Learned estimates of DFT results for known or invented materials (not calculations)

Calculations on the Mg2PN3(100)/antimony selenide (100) heterointerface with ML-r²SCAN+rVV10 with HSE06 band edges yield a conduction band offset (Mg2PN3 relative to Sb2Se3) of 4.05 eV.
Calculations on the lead sesquioxide (100)/potassium zinc fluoride (110) heterointerface with ML-r²SCAN+rVV10 with HSE06 band edges yield a conduction band offset (Pb2O3 relative to KZnF3) of -2.15 eV.
Calculations on P2/c InNbO4(010) on P63mc ZnO(10-10) with ML-r²SCAN+rVV10 with HSE06 band edges yield a conduction band offset (InNbO4 relative to ZnO) of 1.26 eV.
Calculations on P-3m1 BaMg2As2(0001) on F-43m HoNiSb(110) with ML-r²SCAN+rVV10 with HSE06 band edges (remark: 4f levels left out) yield a conduction band offset (BaMg2As2 relative to HoNiSb) of 0.19 eV.
With ML-r²SCAN+rVV10 with HSE06 band edges, we obtain for P4/nmm ThOS(001) on P4/nmm SnO(001) a conduction band offset (ThOS relative to SnO) of -0.17 eV.
With ML-r²SCAN+rVV10 with HSE06 band edges, we obtain for P-4m2 AlGaAs2(112) [zincblende (110)] on Fm-3m KCl(100) a conduction band offset (AlGaAs2 relative to KCl) of -1.80 eV.
With ML-r²SCAN+rVV10 with HSE06 band edges, we obtain for the SrAs(10-10)/tellurium(10-10) heterointerface a conduction band offset (SrAs relative to Te) of -0.10 eV.
With ML-r²SCAN+rVV10 with HSE06 band edges, we obtain for Fm-3m GeTe(111) on P-3m1 MgCl2(0001) a conduction band offset (GeTe relative to MgCl2) of -2.03 eV.